Compound & Space group & Method & Electron-phonon resistivity at 300 K [μΩ cm] \\
\hline
Sc2MgGa2 & P4/mbm & ML-DFT-r2SCAN & 39.2 \\
CrB-type BTi & - & ML-DFT-PBEsol & 12.4 \\
In$_2$La & #194 & ML-DFT-r2SCAN & 53 \\
AlAuCs$_2$ & #63 & ML-DFT-r2SCAN & 79 \\
B$_3$C$_2$Ga$_2$Nb$_5$Zr$_6$ & #47 & ML-DFT-r2SCAN & 67 \\
Cu$_7$O$_{32}$RuV$_8$ & #12 & ML-DFT-r2SCAN & 102 \\
Nb$_5$Ta$_3$ & #123 & ML-DFT-r2SCAN & 19.3 \\
La7Rh3 & P63mc & ML-DFT-r2SCAN & 327 \\
YAlPdPt & P63/mmc & ML-DFT-r2SCAN & 17.5 \\
Ni$_9$PdY$_5$ & #79 & ML-DFT-r2SCAN & 50 \\
AlOSr$_3$ & #221 & ML-DFT-PBEsol & 42.8 \\
PdIr & P4/mmm & ML-DFT-PBEsol & 10.8 \\
Au$_7$CuGa$_3$Sr$_2$ & #160 & ML-DFT-PBEsol & 32.1 \\
Ge$_5$Mn$_{13}$Sc & #24 & ML-PBEsol+SOC & 243 \\
Ca$_2$Cu$_9$Y & #47 & ML-DFT-r2SCAN & 11.7 \\
Li$_4$S$_{12}$Sc$_3$Ta$_2$Ti$_2$ & #10 & ML-PBEsol+SOC & 90 \\